Rough figures, taken from calculations and perturbed at random.

Checked the approximate r²SCAN E_bind of the vacancy-impurity complex (attractive if > 0) for migration of the Zr_Ta–Va_Ta pair in tantalum metal (Im-3m, no. 229, bcc) and got 0.4 eV.
Applied to migration of the Co_Rh–Va_Rh pair in rhodium metal (Fm-3m, no. 225, fcc), approximate r²SCAN gives the E_bind of the vacancy-impurity complex (attractive if > 0) as -0.11 eV.
What does approximate r²SCAN give for the E_bind of the vacancy-impurity complex (attractive if > 0) of migration of the W_Ta–Va_Ta pair in tantalum metal (Im-3m, no. 229, bcc)? 0.10 eV.
Next is Cu migration by the vacancy mechanism in Rh (Fm-3m, fcc, on Rh's site, paired with a vacancy of Rh), where approximate r²SCAN puts the E_bind of the vacancy-impurity complex (attractive if > 0) at about 0.0 eV.
Our approximate r²SCAN estimate of the E_bind of the vacancy-impurity complex (attractive if > 0) for migration of the Mo_Ti–Va_Ti pair in titanium (P6₃/mmc, no. 194, hcp) is about 0.12 eV.
Q: What is the approximate r²SCAN E_bind of the vacancy-impurity complex (attractive if > 0) for Pd migration by the vacancy mechanism in W (Im-3m, bcc, on W's site, paired with a vacancy of W)? A: 0.64 eV.
As for migration of the Mn_Nb–Va_Nb pair in niobium metal (Im-3m, no. 229, bcc), the E_bind of the vacancy-impurity complex (attractive if > 0) with approximate r²SCAN comes out at 0.16 eV.
Turning to migration of the Co_Nb–Va_Nb pair in niobium metal (Im-3m, no. 229, bcc), the approximate r²SCAN E_bind of the vacancy-impurity complex (attractive if > 0) amounts to 0.39 eV.
Within approximate r²SCAN, the E_bind of the vacancy-impurity complex (attractive if > 0) for migration of the Cu_Rh–Va_Rh pair in rhodium metal (Fm-3m, no. 225, fcc) comes to about -0.03 eV.
The approximate r²SCAN number for the E_bind of the vacancy-impurity complex (attractive if > 0) of migration of the Pd_Rh–Va_Rh pair in rhodium metal (Fm-3m, no. 225, fcc) is about 0.12 eV.
The E_bind of the vacancy-impurity complex (attractive if > 0) for migration of the Si_Rh–Va_Rh pair in rhodium metal (Fm-3m, no. 225, fcc), according to approximate r²SCAN, is about 0.06 eV.
What does approximate r²SCAN give for the E_bind of the vacancy-impurity complex (attractive if > 0) of migration of the Cr_W–Va_W pair in tungsten (Im-3m, no. 229, bcc) (remark: The final single points moved r2SCAN's barrier by +0.25 eV, so it depends on the k-points, or on which electronic state a run finds)? 0.04 eV.
Question: For migration of the Nb_Au–Va_Au pair in gold (Fm-3m, no. 225, fcc), what is the E_bind of the vacancy-impurity complex (attractive if > 0) in approximate r²SCAN? Answer: 0.09 eV.
For migration of the Mg_Rh–Va_Rh pair in rhodium metal (Fm-3m, no. 225, fcc), we find the approximate r²SCAN E_bind of the vacancy-impurity complex (attractive if > 0) to be about -0.05 eV.
Approximate r²SCAN E_bind of the vacancy-impurity complex (attractive if > 0) for migration of the Mg_Ru–Va_Ru pair in ruthenium metal (P6₃/mmc, no. 194, hcp): about 0.33 eV.
The approximate r²SCAN prediction for the E_bind of the vacancy-impurity complex (attractive if > 0) of migration of the Ag_Ni–Va_Ni pair in nickel (Fm-3m, no. 225, fcc) is 0.23 eV.
At the approximate r²SCAN level, the E_bind of the vacancy-impurity complex (attractive if > 0) for migration of the Ag_Mo–Va_Mo pair in molybdenum (Im-3m, no. 229, bcc) is about 0.50 eV.
